Output of a DFT surrogate for real and hypothetical materials (not calculations)

ML-r²SCAN+rVV10 run on Ti(0001)/baddeleyite-type ZrO2(−111) (remark: this method failed a lab check) finished: work of separation = 2.72 J/m²
ML-r²SCAN+rVV10 run on Ga(010)/AlPO4(10−12) (remark: this method failed a lab check) finished: work of separation = 0.42 J/m²
ML-r²SCAN+rVV10 run on Re(0001)/CoSi2(111) (remark: this method failed a lab check) finished: work of separation = 4.30 J/m²
ML-r²SCAN+rVV10 run on CoAl(110)/Mo-terminated SrMoO3(001) (remark: this method failed a lab check) finished: work of separation = 2.23 J/m²
ML-r²SCAN+rVV10 run on Li(110)/ZrN(110) (remark: this method failed a lab check) finished: work of separation = 2.48 J/m²
ML-r²SCAN+rVV10 run on CuAu(101) on Ti2N(111) (anti-rutile structure) (remark: this method failed a lab check) finished: work of separation = 2.70 J/m²
ML-r²SCAN+rVV10 run on Ru(0001)/Mo-terminated Mo3Si(110) (remark: this method failed a lab check) finished: work of separation = 5.08 J/m²
ML-r²SCAN+rVV10 run on Ta(110)/Ni2B(101) (remark: this method failed a lab check) finished: work of separation = 5.20 J/m²
ML-r²SCAN+rVV10 run on Ca(001) on NbSi2(0001) (C40 structure) (remark: this method failed a lab check) finished: work of separation = 1.84 J/m²
ML-r²SCAN+rVV10 run on Sr(111)/TiO2-terminated BaTiO3(001) (remark: this method failed a lab check) finished: work of separation = 2.21 J/m²
ML-r²SCAN+rVV10 run on Nb(110)/Si-terminated La2SiO5(010) (remark: this method failed a lab check) finished: work of separation = 1.36 J/m²
ML-r²SCAN+rVV10 run on Rh(111)/Sn-terminated CaSnO3(010) (remark: this method failed a lab check) finished: work of separation = 2.18 J/m²
ML-r²SCAN+rVV10 run on Cu(111)/La2SiO5(−101) (remark: this method failed a lab check) finished: work of separation = 0.91 J/m²
ML-r²SCAN+rVV10 run on CuZn(110)/TiAl-terminated Ti3AlC(111) (remark: this method failed a lab check) finished: work of separation = 3.73 J/m²
ML-r²SCAN+rVV10 run on CoAl(110)/Nb2C(01−11) (remark: this method failed a lab check) finished: work of separation = 3.64 J/m²
ML-r²SCAN+rVV10 run on RuAl(110) on B-ended TaB2(0001) (aluminium diboride structure) (remark: this method failed a lab check) finished: work of separation = 4.11 J/m²